Q: What does ML-HSE06 hybrid DFT give for KHgF₃ (No. 221)?
A: The estimated minimum vertical band gap in the presence of SOC is 4.2 eV.

Q: What does ML-HSE06 hybrid DFT give for PdNF (No. 2)?
A: The estimated minimum vertical band gap in the presence of SOC is 1.7 eV.

Q: What does ML-GW (G0W0 from r²SCAN) give for Nb₇Bi₉Mo₃O₄₀ (No. 1)?
A: The estimated minimum vertical band gap in the presence of SOC is 3.9 eV.

Q: What does ML-HSE06 hybrid DFT give for ordered SnSe₀.₅S₀.₅ (No. 160)?
A: The estimated minimum vertical band gap in the presence of SOC is 1.1 eV.

Q: What does ML-HSE06 hybrid DFT give for NaTl3Cr2S8 (Pm)?
A: The estimated minimum vertical band gap in the presence of SOC is 1.2 eV.

Q: What does ML-r²SCAN+rVV10 give for AcSbOSe₂ (No. 129)?
A: The estimated minimum vertical band gap in the presence of SOC is 0.1 eV.

Task: estimate the ML-GW (G0W0 from r²SCAN) result for Ca3BiI (C2).
Answer: estimated minimum vertical band gap in the presence of SOC 1.4 eV

Q: What does ML-GW (G0W0 from r²SCAN) give for KTlO₂ (No. 166)?
A: The estimated minimum vertical band gap in the presence of SOC is 2.4 eV.

Q: What does ML-r²SCAN+rVV10 give for CsHf₂I₉ (No. 13)?
A: The estimated minimum vertical band gap in the presence of SOC is 2.1 eV.

Q: What does ML-HSE06 hybrid DFT give for PtP₂Se₆ (No. 146)?
A: The estimated minimum vertical band gap in the presence of SOC is 1.6 eV.

Task: estimate the ML-HSE06 hybrid DFT result for KNaLa2V2O8 (P4mm).
Answer: estimated minimum vertical band gap in the presence of SOC 2.6 eV

Q: What does ML-GW (G0W0 from r²SCAN) give for HgGeN₂ (No. 33)?
A: The estimated minimum vertical band gap in the presence of SOC is 1.3 eV.

Task: estimate the ML-HSE06 hybrid DFT result for NaSb (P21/c).
Answer: estimated minimum vertical band gap in the presence of SOC 1.0 eV

Q: What does ML-HSE06 hybrid DFT give for Nd2NTeF (I-4m2) (remark: 4f levels left out)?
A: The estimated minimum vertical band gap in the presence of SOC is 2.1 eV.

Q: What does ML-r2SCAN meta-GGA give for Ac2H4Se (R-3m)?
A: The estimated minimum vertical band gap in the presence of SOC is 3.2 eV.

Task: estimate the ML-r²SCAN+rVV10 result for MgHTe (No. 12).
Answer: estimated minimum vertical band gap in the presence of SOC 3.2 eV

Task: estimate the ML-HSE06 hybrid DFT result for CuGa₃Sb₂Se₂ (No. 115).
Answer: estimated minimum vertical band gap in the presence of SOC 0.4 eV

Task: estimate the ML-HSE06 hybrid DFT result for YSnF₇ (No. 14).
Answer: estimated minimum vertical band gap in the presence of SOC 7.7 eV

Q: What does ML-HSE06 hybrid DFT give for CsK2HTe (P4/mmm)?
A: The estimated minimum vertical band gap in the presence of SOC is 3.2 eV.

Q: What does ML-HSE06 hybrid DFT give for BaYKTe₂Se (No. 63)?
A: The estimated minimum vertical band gap in the presence of SOC is 2.0 eV.

Q: What does ML-HSE06 hybrid DFT give for LiCN (No. 62)?
A: The estimated minimum vertical band gap in the presence of SOC is 7.5 eV.

Q: What does ML-r²SCAN+rVV10 give for Rb₂BeGeTe₄ (No. 121)?
A: The estimated minimum vertical band gap in the presence of SOC is 0.8 eV.

Task: estimate the ML-GW (G0W0 from r²SCAN) result for Sr₉Gd₂Y₆O₂₁ (No. 2).
Answer: estimated minimum vertical band gap in the presence of SOC 6.0 eV

Q: What does ML-r²SCAN+rVV10 give for Sr4P2Te (Fd-3m)?
A: The estimated minimum vertical band gap in the presence of SOC is 1.6 eV.

Task: estimate the ML-r2SCAN meta-GGA result for Sr₄PdRh₂O₉ (No. 1).
Answer: estimated minimum vertical band gap in the presence of SOC 0.7 eV

Q: What does ML-r2SCAN meta-GGA give for RbTaO₃ (No. 227)?
A: The estimated minimum vertical band gap in the presence of SOC is 3.3 eV.

Q: What does ML-GW (G0W0 from r²SCAN) give for NiTeO₄ (No. 146)?
A: The estimated minimum vertical band gap in the presence of SOC is 2.3 eV.

Q: What does ML-r2SCAN meta-GGA give for ZrUO₅ (No. 15)?
A: The estimated minimum vertical band gap in the presence of SOC is 1.8 eV.

Task: estimate the ML-r2SCAN meta-GGA result for GaNbO₄ (No. 52).
Answer: estimated minimum vertical band gap in the presence of SOC 3.7 eV

Task: estimate the ML-r2SCAN meta-GGA result for KNiSnBrF₆ (No. 4).
Answer: estimated minimum vertical band gap in the presence of SOC 3.0 eV

Task: estimate the ML-r²SCAN+rVV10 result for HfMo2O8 (P-3m1).
Answer: estimated minimum vertical band gap in the presence of SOC 3.8 eV

Task: estimate the ML-r²SCAN+rVV10 result for SrIBr (No. 46).
Answer: estimated minimum vertical band gap in the presence of SOC 4.4 eV